Formula	Functional	Remark	Work of interfacial separation [J m-2]
Co2Si (100) on InGaO3 (11-20)	ML-r2SCAN+rVV10	this method failed a lab check	2.5
hexagonal C (0001) on Sr3SiO5 (110)	ML-r2SCAN+rVV10	this method failed a lab check	0.3